Within ML-r2SCAN, Ru5B6 (No. 65) is found to have a least unscreened plasma energy over polarisations of 2.9 eV.
Zr5MnCuRu (P1) was studied in ML-r2SCAN, where its least unscreened plasma energy over polarisations equals 1.8 eV.